These calculated values have been blurred a little, so none is exact.

In this work, the intergranular segregation free energy for Ge in Ru at 800 K at the approximate r2SCAN level is -0.79 eV.
Within the approximate HSE06 approximation, the energy at the Al site in bulk In0.5Al0.5As relative to the main interface site for Mn in place of Al, Ga or In at the interface of In0.5Al0.5As on In0.5Ga0.5As(001) (1.44×10¹⁴ per cm²) takes the value about 0.10 eV.
When iron diffusing interstitially in ordered zincblende GaInAs2 (charge state +1, unpaired electrons: 3) (remark: The search reached its limit of time before it had tried every likely hop, so a lower path is likelier than usual) is treated with approximate r2SCAN, the energy barrier for migration within the (0 0 1) plane is 0.04 eV.
Note on B in place of Al, Ga or In at the interface of In0.5Al0.5P on In0.5Ga0.5P(001) (0.78×10¹⁴ per cm²): dopant energy at the interface relative to that in bulk In0.5Al0.5P with approximate r2SCAN is about -0.11 eV.
